orthorhombic ScZrCu₁₀ (Pmmm, #47) | ML-r2SCAN | formation energy: -0.10 eV/atom
In₀.₂₅Ga₀.₇₅As₀.₁₈₇₅Sb₀.₈₁₂₅–Al₀.₄₃₇₅In₀.₅₆₂₅As heterointerface, coherently strained to (001)-oriented GaSb | ML-HSE06+SOC (remark: this method failed a lab check) | hole barrier from the first layer into the second: 0.63 eV
cubic AuIn₇ (Fm-3m, #225) | ML-r2SCAN | shear modulus: 6.6 GPa
Rb2CeBiSe4 (Imma), temperature: 300 | ML-r2SCAN+rVV10 | mean lattice thermal conductivity with one isotope of each element at 300 K by the Boltzmann equation in r2SCAN: 1.42 W/(m K)
CsKPdH2 (I4mm) | ML-HSE06+D3 (remark: without LO-TO splitting) | highest zone-center phonon frequency: 1745 cm-1
La5SnTe4 (I4/m), (121) surface | ML-r2SCAN+rVV10 | work function: 2.95 eV
Nb2W2O11 (C2/m), (001) surface | ML-r2SCAN+rVV10 | ionization energy: 8.59 eV
tetragonal AlInP₂(100) [zincblende (110)]/α-GaGeTe(0001) | ML-r2SCAN+rVV10 (remark: this method failed a lab check) | work of separation: 0.23 J/m²
orthorhombic CuTlVO₄ (Pnma, #62) | ML-r2SCAN+U (remark: without LO-TO splitting) | highest zone-center phonon frequency: 932 cm-1
monoclinic Cs₂BH₄ (P2₁/m, #11) | ML-r2SCAN+rVV10 | formation energy: -0.35 eV/atom
a-Sb₃₀Se₂₉Te₄₁ | an ML model of a learned potential | density: 5.67 g/cm³
(001) tetragonal Hf₂Nb₄Ge₆Sb₅Te surface (P4mm, #99) | ML-r2SCAN | surface energy: 0.40 J/m2
monoclinic Ca₂Ta₂VO₈ (C2/c, #15) | ML-r2SCAN+U and HSE06 | static dielectric constant: 14.5
a-Ga₀.₉₄Ta₀.₀₆O₁.₅₆ | ML-r2SCAN (remark: a learned potential made the glass) | formation energy: -2.30 eV/atom
P42/mnm IrO2(100) on Fm-3m PbS(100) | ML-r2SCAN+rVV10 with HSE06 band edges (remark: this method failed a lab check) | electron barrier: 0.16 eV
tetragonal KThNbS₂F₆ (I-4, #82) | ML-r2SCAN+rVV10 | estimated band gap: 2.39 eV